Machine-learning estimates, not calculations

tetragonal tin(IV) oxide [P4_2/mnm], Cr_{i} migration, rutile, q=+4 / estimated DFT-r2SCAN / migration barrier: 1.21 eV
2H-moly disulfide [P6_3/mmc], Li–P complex (Li_{Mo}–P_{S}) / estimated DFT-HSE06 / association energy (Li_{Mo}[0] + P_{S}[-1] + h⁺ -> (Li_{Mo}-P_{S})[0], positive = bound): 1.43 eV
cubic aluminium arsenide [F-43m], Co_{i} migration, zinc-blende, q=+3 / ML-DFT-r2SCAN / migration barrier: 1.24 eV
monoclinic indium gallium zinc oxide [P2/m], Mg–Si complex (Mg_{Zn}–Si_{In}), ordered alloy / ML-estimated DFT-HSE06 / association energy (Fermi level in the middle of the gap, positive = bound): 0.08 eV
monoclinic gallium sesquioxide, Li–Ta complex (Li_{Ga}–Ta_{Ga}) / ML-DFT-HSE06 (remark: shallow levels aren't counted) / transition level ε(+1/0) measured from the VBM: 0.91 eV
wurtzite BeO [P63mc], B on Be's site next to interstitial N / estimated DFT-HSE06 / association energy (neutral pair from neutral constituents, positive = bound): 6.29 eV
diamond cubic Si [Fd-3m], Se on Si's site next to interstitial Cr / ML-predicted DFT-HSE06 / association energy (Se_{Si}[0] + Cr_{i}[+1] -> (Se_{Si}-Cr_{i})[+1], positive = bound): 0.87 eV
m-zirconium(IV) oxide, Be–F complex (Be_{Zr}–F_{i}) / surrogate DFT-HSE06 / association energy (Be_{Zr}[-2] + F_{i}[-1] -> (Be_{Zr}-F_{i})[-3], positive = bound): 0.07 eV
corundum (aluminum(III) oxide), La–C complex (La_{Al}–C_{i}) / surrogate DFT-HSE06 (remark: shallow levels aren't counted) / transition level ε(0/-1) measured from the VBM: 5.16 eV
anatase titanium(IV) oxide, Zr–vacancy complex (Zr_{Ti}–V_{O}) / ML-estimated DFT-HSE06 / association energy (Zr_{Ti}[0] + V_{O}[+2] -> (Zr_{Ti}-V_{O})[+2], positive = bound): -0.21 eV
α-quartz SiO2 [P3221], interstitial Be next to interstitial C / surrogate DFT-HSE06 (remark: shallow levels aren't counted) / transition level ε(+1/0) measured from the VBM: 4.59 eV
rhombohedral lanthanum aluminium oxide [R-3c], Br_{i} migration, rhombohedral, q=+1 / ML-predicted DFT-r2SCAN / migration barrier: 1.5 eV
4H-carborundum, O–Cl complex (O_{Si}–Cl_{i}) / ML-predicted DFT-HSE06 / association energy (Fermi level at the conduction band minimum, positive = bound): 2.43 eV
w-aluminium nitride, Ba–vacancy complex (Ba_{Al}–V_{Al}) / ML-estimated DFT-HSE06 / association energy (Ba_{Al}[-1] + V_{Al}[-2] -> (Ba_{Al}-V_{Al})[-3], positive = bound): 0.47 eV
monoclinic ordered Hf0.5Zr0.5O2 [Pc], S–Si complex (S_{O}–Si_{Hf}), ordered alloy / ML-predicted DFT-HSE06 (remark: shallow levels aren't counted) / transition level ε(+4/+2) measured from the VBM: 1.96 eV
C [Fd-3m], Sr on C's site next to a vacancy of C / ML-estimated DFT-HSE06 / association energy (Sr_{C}[+2] + V_{C}[0] -> (Sr_{C}-V_{C})[+2], positive = bound): 9.38 eV
tetragonal hafnium(IV) silicate [I4_1/amd], La–S complex (La_{Hf}–S_{O}) / ML-estimated DFT-HSE06 (remark: shallow levels aren't counted) / transition level ε(+3/+1) measured from the VBM: 1.26 eV
hexagonal zinc monoxide [P6_3mc], Fe_{i} migration, wurtzite, q=+3 / surrogate DFT-r2SCAN / migration barrier: 0.82 eV
ZnTe [F-43m], Mo migration by the interstitial mechanism, zinc-blende, charge +2 / surrogate DFT-r2SCAN / migration barrier: 0.99 eV
cubic yttrium sesquioxide [Ia-3], S_{i} migration, bixbyite, q=-2 / surrogate DFT-r2SCAN / migration barrier: 1.66 eV
cubic calcium difluoride [Fm-3m], O–Li complex (O_{F}–Li_{i}) / surrogate DFT-HSE06 / association energy (O_{F}[0] + Li_{i}[+1] -> (O_{F}-Li_{i})[+1], positive = bound): 0.22 eV
polar orthorhombic hafnium(IV) oxide [Pca2_1], Te–Y complex (Te_{O}–Y_{Hf}) / ML-estimated DFT-HSE06 / association energy (neutral pair from neutral constituents, positive = bound): 1.62 eV
zinc blende Si0.5Ge0.5 [F-43m], Sn–Mn complex (Sn_{Si}–Mn_{i}), ordered alloy / surrogate DFT-HSE06 / association energy (Sn_{Si}[0] + Mn_{i}[+2] -> (Sn_{Si}-Mn_{i})[+2], positive = bound): 0.07 eV
bixbyite In2O3 [Ia-3], Lu on In's site next to S on O's site / ML-predicted DFT-HSE06 / association energy (Lu_{In}[0] + S_{O}[0] -> (Lu_{In}-S_{O})[0], positive = bound): -0.22 eV
cubic gallium monophosphide [F-43m], Te_{i} migration, zinc-blende, q=0 / estimated DFT-r2SCAN / migration barrier: 0.99 eV
germanium-I, vacancy–C complex (V_{Ge}–C_{i}) / ML-estimated DFT-HSE06 (remark: shallow levels aren't counted) / transition level ε(+1/0) measured from the VBM: 0.07 eV
hexagonal La2O3 [P-3m1], Cl on O's site next to interstitial Be / ML-predicted DFT-HSE06 / association energy (Cl_{O}[+3] + Be_{i}[+2] -> (Cl_{O}-Be_{i})[+5], positive = bound): -0.61 eV
CuAu-I ordered InGaAs2 [P-4m2], Ca on Ga's site next to S on As's site, an ordered alloy / ML-predicted DFT-HSE06 / association energy (Fermi level at the valence band maximum, positive = bound): 0.75 eV
rhombohedral yttrium oxide fluoride [R-3m], diffusion of the B_{Y}-V_{Y} complex, rhombohedral, q=-3 / ML-estimated DFT-HSE06 / migration barrier: 2.3 eV
zinc-blende GaAs [F-43m], K on Ga's site next to interstitial Mn / estimated DFT-HSE06 / association energy (neutral pair from neutral constituents, positive = bound): 1.76 eV
cubic columbium [Im-3m], diffusion of the B_{Nb}-V_{Nb} complex, bcc / ML-estimated DFT-r2SCAN / migration barrier: 1.16 eV
hexagonal titanium [P6_3/mmc], diffusion of the Mn_{Ti}-V_{Ti} complex, hcp / surrogate DFT-r2SCAN / migration barrier: 0.73 eV